Properties predicted by machine learning for possibly hypothetical materials (not simulated directly)

Task: estimate the ML-r²SCAN+rVV10 with HSE06 band edges result for Pm-3m NdZn(110) on P63mc AlN(11-20) (remark: this method failed a lab check; 4f levels left out).
Answer: Schottky barrier to the conduction band 2.6 eV

Task: estimate the ML-r²SCAN+U+rVV10 result for cubic VNaCs₂Br₆ (Fm-3m, No. 225) (remark: without LO-TO splitting).
Answer: highest phonon wavenumber at q = 0 (without LO–TO splitting) 246 cm^-1

Q: What does ML-DFT (r2SCAN) give for the (001) surface of tetragonal Al₂GaPt₉ (P4/mmm, No. 123)?
A: The work function φ is 4.8 eV.

Task: estimate the ML-DFT (r2SCAN) result for trigonal AlZnAgF₆ (P-31c, No. 163) (calculated at 300 K).
Answer: κL (isotopically pure) 1.8 W/(m K)

Q: What does ML-hybrid DFT (HSE06) give for hexagonal HfHgF₆ (P-62m, No. 189)?
A: The predicted band gap Eg is 4.9 eV.

Q: What does ML-r²SCAN+rVV10 give for orthorhombic Sr₂Ge₃Si (Imm2, No. 44)?
A: The bulk modulus is 53 GPa.

Q: What does ML-r²SCAN+rVV10 give for GeGa15As8P8 (C2)?
A: The G is 44 GPa.

Task: estimate the ML-DFT (r2SCAN) result for triclinic NbZnLaBaO₆ (P1, No. 1).
Answer: electronic part of the relative permittivity (εel) 4.8

Task: estimate the ML-r²SCAN+rVV10 with HSE06 band edges result for the Mo vacancy (VMo) in monoclinic Mo₂SeS₃ (Pm, No. 6) (remark: further charges may be stable).
Answer: acceptor ionization energy (0/-) 0.4 eV

Q: What does ML-r²SCAN with HSE06 band edges give for MoN on 4H-SiC(0001) (remark: this method failed a lab check)?
A: The Schottky barrier to the conduction band is 1.4 eV.

Task: estimate the ML-r²SCAN+rVV10 with HSE06 band edges result for Co(111) [Fm-3m]/Li₃Sb(111) [Fm-3m], coincidence cell 2 (remark: this method failed a lab check).
Answer: Schottky barrier to the conduction band 0.4 eV

Q: What does an ML model of the study of adsorption in HSE06+D4 (starting from r²SCAN+rVV10's structures) give for the (100) surface of monoclinic Hg₂Zn₇U (C2/m, No. 12)?
A: The adsorption energy of oxygen from HSE06 with the D4 dispersion correction is -0.6 eV.

Q: What does ML-hybrid DFT (HSE06) give for triclinic Ga₄Zn₃O₉ (P-1, No. 2)?
A: The E_f is -1.8 eV atom⁻¹.

Task: estimate the ML-r²SCAN with HSE06 band edges result for Ge on the Zn site (GeZn) in tetragonal ZnGeSb₂ (I-42d, No. 122) (remark: further charges may be stable).
Answer: (+/0) CTL above the VBM 0.5 eV

Q: What does ML-DFT (r2SCAN) give for MnGeP (Pnma)?
A: The G is 69 GPa.

Q: What does ML-DFT (r2SCAN) give for the (131) surface of BaFe4Rh (Cmmm)?
A: The work function φ is 3.0 eV.

Task: estimate the ML-r²SCAN+rVV10 with HSE06 band edges result for R-3m RbLuS2(10-11) on Pm-3m RbCaF3(110).
Answer: VBM of the film relative to the substrate 4.5 eV

Task: estimate the ML-DFT (r2SCAN) result for hexagonal Ir₈SnFe₉V₃Al₃Mg₁₂ (P-62m, No. 189).
Answer: bulk modulus 124 GPa

Q: What does ML-r²SCAN with HSE06 band edges give for ScRh on CdZnTe₂(001) (remark: this method failed a lab check)?
A: The Schottky barrier to the conduction band is 0.6 eV.

Q: What does ML-r²SCAN+rVV10 give for monolayer PtSe2 on Td-WTe2?
A: The work of separation without relaxation is 0.3 J/m2.

Q: What does ML-r²SCAN+U give for triclinic W₃VCoMgO₁₄ (P-1, No. 2) (remark: without LO-TO splitting)?
A: The highest phonon wavenumber at q = 0 (without LO–TO splitting) is 1005 cm^-1.

Q: What does ML-DFT (r2SCAN) give for tetragonal SnTi₂ZrC (P4/mmm, No. 123)?
A: The predicted band gap Eg is 0.0 eV.

Task: estimate the ML-DFT (r2SCAN) result for glassy antimony-boron-selenium-sulfur (13 at.% Sb, 52 at.% B, 10 at.% Se and 25 at.% S) (remark: a learned potential made the glass).
Answer: low-frequency dielectric constant 13

Task: estimate the ML-r²SCAN+rVV10 result for amorphous Al39Se47Te14 (remark: a learned potential made the glass).
Answer: energy of formation -0.8 eV atom⁻¹